Surrogate-model predictions

formula & symmetry & system & functional & pair binding energy (C_{La}⁻ + Fᵢ⁻ -> (C_{La}–Fᵢ)²⁻, positive if bound) [eV] \\
\hline
hexagonal La2O3 & P-3m1 & C on La's site next to interstitial F & surrogate HSE06 & 0.68 \\